A fitted model's guesses for possibly hypothetical materials (not calculations).

* amorphous SrAlTiHfO$_x$ (Sr:Al:Ti:Hf = 48:26:19:7): ML-r2SCAN+rVV10 (remark: a learned potential made the glass) E$_{form}$ -3.33 eV atom⁻¹
* amorphous Si44Hf56: ML-r2SCAN+rVV10 (remark: a learned potential made the glass) E$_{form}$ -0.54 eV atom⁻¹
* amorphous Al39Nb34Bi27 oxide: ML-r2SCAN+rVV10 (remark: a learned potential made the glass) E$_{form}$ -2.63 eV atom⁻¹
* amorphous TaWBaO$_x$ (Ta:W:Ba = 46:38:16): ML-r2SCAN+rVV10 (remark: a learned potential made the glass) E$_{form}$ -2.75 eV atom⁻¹
* amorphous hafnium tantalum lanthanum oxide (Ta/(Hf+Ta+La) = 0.13, La/(Hf+Ta+La) = 0.04): ML-r2SCAN+rVV10 (remark: a learned potential made the glass) E$_{form}$ -3.65 eV atom⁻¹
* amorphous Hf-Y-Si-O-N (cation ratio Hf:Y:Si = 71:22:7, N/(N+O) = 0.2): ML-r2SCAN+rVV10 (remark: a learned potential made the glass) E$_{form}$ -3.29 eV atom⁻¹
* amorphous Si65Al20N15 oxide: ML-r2SCAN+rVV10 (remark: a learned potential made the glass) E$_{form}$ -2.83 eV atom⁻¹
* amorphous Zr-La-Hf-O-N (cation ratio Zr:La:Hf = 48:33:19, N/(N+O) = 0.29): ML-r2SCAN+rVV10 (remark: a learned potential made the glass) E$_{form}$ -3.09 eV atom⁻¹
* amorphous indium zinc magnesium oxide (Zn/(In+Zn+Mg) = 0.11, Mg/(In+Zn+Mg) = 0.08): ML-r2SCAN+rVV10 (remark: a learned potential made the glass) E$_{form}$ -1.83 eV atom⁻¹
* amorphous LaPbO$_x$ (La:Pb = 64:36): ML-r2SCAN+rVV10 (remark: a learned potential made the glass) E$_{form}$ -2.81 eV atom⁻¹
* amorphous Ti–H (52 at.% Ti and 48 at.% H, 1.910 g/cm3): ML-r2SCAN+rVV10 (remark: a learned potential made the glass) E$_{form}$ -0.36 eV atom⁻¹
* amorphous Si–As–Se (27 at.% Si, 54 at.% As and 19 at.% Se): ML-r2SCAN+rVV10 (remark: a learned potential made the glass) E$_{form}$ -0.04 eV atom⁻¹
* amorphous Fe–Nb–Se (60 at.% Fe, 21 at.% Nb and 19 at.% Se): ML-r2SCAN (remark: a learned potential made the glass) E$_{form}$ -0.07 eV atom⁻¹
* amorphous Te47Co41Zr12 oxynitride with 20% N: ML-r2SCAN+rVV10 (remark: a learned potential made the glass) E$_{form}$ -1.41 eV atom⁻¹
* amorphous Al-La-O-N (cation ratio Al:La = 59:41, N/(N+O) = 0.57): ML-r2SCAN+rVV10 (remark: a learned potential made the glass) E$_{form}$ -2.27 eV atom⁻¹
* amorphous Sb–Te–S (47 at.% Sb, 14 at.% Te and 39 at.% S): ML-r2SCAN+rVV10 (remark: a learned potential made the glass) E$_{form}$ -0.10 eV atom⁻¹